Cr2Ir3(100) surface (space group Pnma, No. 62) | an ML model of the study of adsorption in HSE06 (starting from r2SCAN+rVV10's structures) | O adsorption energy (HSE06): -0.46 eV
Sr4AlBi4 (space group P42/nmc), (001) surface | ML-r²SCAN | r²SCAN adsorption energy of NH3: -0.72 eV
Cu2CaSnS4(001) surface (space group I-42m, No. 121) | ML-r²SCAN | chlorine adsorption energy calculated with the r²SCAN functional: 0.30 eV
V3CrN4(110) surface (space group Pm-3m, No. 221) | an ML model of the study of adsorption in HSE06+D4 (starting from r2SCAN's structures) | H adsorption energy (HSE06+D4): -0.52 eV
Ti4InN2(130) surface (space group Cmcm, No. 63) | an ML model of the study of adsorption in HSE06+D4 (starting from r2SCAN+rVV10's structures) | HSE06-D4 adsorption energy of CO: -2.73 eV
Zr4TaGa3 (space group I4/mcm), (201) surface | ML-RPBE | RPBE ΔE_ads(*H): -1.15 eV
Ni2BeAl(110) surface (space group Fm-3m, No. 225) | an ML model of the study of adsorption in HSE06 (starting from r2SCAN's structures) | adsorption energy E_ads of HCOO calculated with the HSE06 hybrid functional: -1.98 eV
YHf7GaBi2N5(103) surface (space group Pmmm, No. 47) | ML-RPBE | RPBE ΔE_ads(*C): 1.98 eV
Hf3MnB7(131) surface (space group Cmcm, No. 63) | ML-RPBE | RPBE ΔE_ads(*H): -0.79 eV
Ti2Au2BO(0001) surface (space group P-3m1, No. 164) | ML-r²SCAN | hydrogen adsorption energy calculated with the r²SCAN functional: 0.16 eV
Sr2Pd3H9 (space group P4/mmm), (111) surface | ML-RPBE | RPBE ΔE_ads(*H): -0.04 eV
Nb33Ge3C2(0001) surface (space group P-3m1, No. 164) | ML-r²SCAN | oxygen adsorption energy calculated with the r²SCAN functional: -2.63 eV
Li4TiO (space group P4/nmm), (101) surface | ML-RPBE | RPBE ΔE_ads(*N): -1.80 eV
Sr2NiPt(0001) surface (space group R3m, No. 160) | ML-r²SCAN | nitrogen adsorption energy calculated with the r²SCAN functional: 0.05 eV
Fe4La5 (space group I4/mmm), (301) surface | ML-RPBE | RPBE ΔE_ads(*H): -0.66 eV
Cr2AlC (space group P63/mmc), (0001) surface | ML-RPBE | RPBE ΔE_ads(*H): -0.86 eV